Predictions of a model fitted to DFT

According to ML-r2SCAN+rVV10, averaged at 300 K, InGaTeO6 [P-31c, no. 163] has an avg. mh* of 6 mₑ.
According to ML-DFT-r2SCAN, glassy Zr–P–N (65 at.% Zr, 18 at.% P and 17 at.% N, mass density 2.745 g cm⁻³) (remark: a learned potential made the glass) has a static relative permittivity εr of 18.
According to ML-r2SCAN+rVV10, an IrO2 (110) contact to SnS monolayer has an unrelaxed work of separation W_sep of 2.6 J/m².
At the ML-r2SCAN+rVV10 with HSE06 band edges level, orthorhombic RuB2 (001) on top of Ruddlesden-Popper Ba2ZrS4 (001) (remark: this method failed a lab check) shows an n-type SBH of -0.6 eV.
At the ML-r2SCAN+rVV10 level, C9H6F3N [P21/c, no. 14] shows a valence-band hole effective mass of 7 mₑ.
According to ML-DFT-r2SCAN, amorphous SiO2/HfO2 with a mixed-oxide dipole layer (50% Ga, 50% Pr) (remark: a learned potential made the glass; this method failed a lab check; the HfO2 is largely crystalline) has a change in threshold voltage of -0.33 V.
At the ML-DFT-r2SCAN level, Nb3Si7 [Im-3m, no. 229] shows a shear modulus μ of 101 GPa.
At the ML-DFT-HSE06 level, Sn4O3S [Pmn21] shows a predicted band gap of 1.7 eV.
At the ML-DFT-r2SCAN level, Zn6AgRu2Pt3 [P21/m, no. 11] shows a ΔHf of -0.3 eV per atom.
According to ML-r2SCAN with HSE06's shift, glassy Fe–Ge–Se (31 at.% Fe, 44 at.% Ge and 25 at.% Se) (remark: a learned potential made the glass; this method failed a lab check) has a predicted Tauc gap of 1.4 eV.
At the ML-DFT-r2SCAN level, Sc17WMo3O36 [P1] shows a shear modulus μ of 81 GPa.
At the ML-DFT-r2SCAN level, a neutral zirconium vacancy in Zr3CN2 [Immm, no. 71] (in the zirconium-rich limit) shows a formation energy E_f of 4.2 eV.